Properties predicted by machine learning for materials that may not exist (not calculations).

Within ML-DFT-r2SCAN, TeAs2Se2 in P6322 is found to have a hole mass of 0.49 m_e.
CsAgBi2O4 in C2/m was studied in ML-r2SCAN, averaged at 300 K, over all directions, where its mean hole mass equals 2.17 mₑ.
Within ML-r2SCAN, averaged at 300 K, over all directions, Sr5CdS6 in C2/m is found to have a mean hole mass of 1.48 mₑ.
Within ML-r2SCAN+rVV10, Li2RbNbTe4 in I-42m is found to have a hole mass of 0.77 m_e.